Estimates, from a fitted model

# ML-estimated fundamental band gap [electron volts]; ML-estimated bulk modulus [GPa]; ML-estimated formation enthalpy [eV/atom]; ML-estimated volume per atom [Å³]; ML-estimated Debye temperature [kelvins]
Ce3AsS5Br2 (Cc): 2.26, 46.1, -1.87, 25.5, 237
CdTe0.71Se0.29: 1.40, 45.0, -0.57, 31.6, 165
Os0.12Fe2.88NiAs8 (Pnnm): 0.15, 136, -0.26, 15.51, 454
Zn0.8Sn1.2N2: 1.41, 134, -0.09, 13.56, 432
Ag8Ge3Hg3S15Si: 1.96, 54, -0.33, 22.2, 206
CsO0.09I2.91: 1.31, 7.6, -0.91, 47.5, 86.5
BiTe5In3: 0.67, 26.0, -0.35, 34.1, 155
S0.2Si0.8: 1.16, 48.4, -0.25, 20.3, 438
Nb0.4AgSe2Cl0.6O7: 2.64, 30.5, -0.92, 15.17, 254
BLiSe2 (Pna21): 3.45, 49.3, -0.70, 18.36, 284
GaLa3MgSe7 (P63): 2.28, 53, -1.83, 25.9, 232
SiS1.8Se0.2: 3.18, 17.0, -0.83, 24.7, 229
Na2Te3Zn2: 2.15, 26.2, -0.75, 28.3, 173
F2O3S2: 4.66, 9.0, -1.38, 15.90, 193
CsFe1.7Sr0.3Se3: 0.55, 21.8, -0.93, 28.8, 171
AgBS2: 3.36, 79, -0.36, 16.60, 275